YNaRbCl5 in C2/c, No. 15 by ML-r2SCAN+rVV10 -> stiffness coefficient c66 7 GPa